{"formula": "Al0.125Ga0.875As0.5625Sb0.4375/Zn0.625Cd0.375S0.5625Se0.4375 on GaAs(001)", "xc": "ML-HSE06 + spin-orbit coupling", "remark": "this method failed a lab check", "electron barrier from the first layer into the second [eV]": -0.43}
{"formula": "rhombohedral RhV₃S₈", "sg": "#160", "xc": "ML-DFT-r2SCAN", "bulk modulus [GPa]": 41.8}
{"formula": "amorphous Si84Mg16 oxynitride with 11% N", "xc": "ML-DFT-r2SCAN", "remark": "a learned potential made the glass", "formation energy [eV/atom]": -2.66}
{"formula": "RaBaCu4O8", "sg": "Cmmm", "case": "temperature: 300", "xc": "ML-DFT-r2SCAN", "mean lattice thermal conductivity with one isotope of each element at 300 K by the Boltzmann equation in r2SCAN [W/(m K)]": 9.6}
{"formula": "monoclinic Cl₄Nb₂In", "sg": "#12", "xc": "ML-DFT-r2SCAN", "formation energy [eV per atom]": -1.27}
{"formula": "orthorhombic BaSnO₃", "sg": "#62", "case": "native O interstitial", "xc": "ML-r2SCAN+rVV10 with HSE06 band edges", "remark": "further charges may be stable", "transition level above valence band (+1/0) [eV]": 0.83}
{"formula": "4H-SiC(0001)–NbPtSi interface", "xc": "ML-r2SCAN with HSE06 band edges", "remark": "this method failed a lab check", "electron barrier [eV]": 1.58}
{"formula": "monoclinic TlMnTeO₆", "sg": "#15", "xc": "ML-r2SCAN+U", "electron effective mass [electron masses]": 0.60}
{"formula": "C14H30N2O14", "sg": "P-1", "case": "(10-1) surface", "xc": "ML-r2SCAN+rVV10", "ionization energy [eV]": 5.80}
{"formula": "triclinic Ba₂EuNbO₆", "sg": "#2", "xc": "ML-DFT-HSE06", "electronic permittivity": 4.22}
{"formula": "Tl(0001)/single-layer SnS", "xc": "ML-r2SCAN+rVV10", "unrelaxed work of separation [J/m²]": 0.49}
{"formula": "tetragonal Mo₃Sb₂", "sg": "#127", "xc": "ML-DFT-r2SCAN", "phonon-limited resistivity at 300 K [μΩ cm]": 91}
{"formula": "Cs3K4RbF8", "sg": "R-3m", "case": "(10-14) surface", "xc": "ML-DFT-r2SCAN", "ionization energy [eV]": 5.65}
{"formula": "amorphous Hf₀.₅₄Si₀.₄₆OxNy (N/(N+O) = 0.18)", "xc": "ML-DFT-r2SCAN", "remark": "a learned potential made the glass", "static dielectric constant": 12.0}
{"formula": "CaHfO3/LaAlO3 on Ba0.5Pb0.5TiO3(001)", "xc": "an ML model of a dielectric-dependent hybrid + spin-orbit coupling", "remark": "this method failed a lab check", "electron barrier from the first layer into the second [eV]": -0.94}
{"formula": "triclinic GeIrO₃", "sg": "#2", "xc": "ML-DFT-HSE06", "estimated band gap [eV]": 0.26}
{"formula": "monoclinic Sr₄Ge₄Te₉Se₃", "sg": "#8", "xc": "ML-r2SCAN+rVV10", "electron effective mass [electron masses]": 0.43}
{"formula": "Np3B4", "sg": "I-43d", "case": "(411) surface", "xc": "ML-DFT-r2SCAN", "surface energy [J/m²]": 1.77}
{"formula": "tetragonal AgHg₂GaS₄", "sg": "#82", "xc": "ML-r2SCAN+rVV10", "formation energy [eV per atom]": -0.40}
{"formula": "tetragonal Mn₂CoO₆", "sg": "#136", "xc": "ML-DFT-r2SCAN", "formation energy [eV per atom]": -1.67}
{"formula": "monoclinic CrSbO₄", "sg": "#12", "xc": "ML-HSE06, on the structure from r2SCAN+U", "electronic permittivity": 4.14}
{"formula": "tetragonal WUIr₆", "sg": "#123", "xc": "ML-DFT-r2SCAN", "plasma frequency [eV]": 4.76}
{"formula": "hexagonal Hf", "sg": "#191", "case": "dilute Si solute", "xc": "ML-DFT-r2SCAN", "heat of solution from its element [eV]": -0.58}
{"formula": "tetragonal Zr₁₆CoSi₇", "sg": "#97", "xc": "ML-DFT-r2SCAN", "shear modulus [GPa]": 73}
{"formula": "cubic MgZnGe", "sg": "#225", "case": "Zn and Ge on each other's sites, charge: 0", "xc": "ML-DFT-r2SCAN", "energy to exchange two nearby atoms [eV]": 1.17}
{"formula": "orthorhombic Zr₄CoAl₃(001) surface", "sg": "#25", "xc": "ML-DFT-r2SCAN", "surface energy [J/m²]": 1.60}
{"formula": "hexagonal Be₂AlSe₂S₂", "sg": "#174", "xc": "ML-TASK", "estimated band gap [eV]": 1.15}
{"formula": "ZnS(001)–Ti₃Pd₅ interface", "xc": "ML-DFT-r2SCAN", "interface energy [J/m²]": 0.32}
{"formula": "In0.625Al0.375As/In0.4375Al0.5625As0.5P0.5 on InP(001)", "xc": "ML-HSE06 + spin-orbit coupling", "remark": "this method failed a lab check", "hole barrier from the first layer into the second [eV]": 0.24}
{"formula": "amorphous Ge₂₂Se₂₆Si₃Te₄₉", "xc": "ML-r2SCAN with HSE06's shift", "remark": "a learned potential made the glass; this method failed a lab check", "estimated Tauc gap [eV]": 0.85}
{"formula": "monoclinic Rh₄AgSi₂", "sg": "#12", "xc": "ML-DFT-r2SCAN", "bulk modulus [GPa]": 194}
{"formula": "monoclinic Ba₃Ti₃In₄Bi₃Sb₇", "sg": "#6", "xc": "ML-DFT-HSE06", "estimated band gap [eV]": 0.00}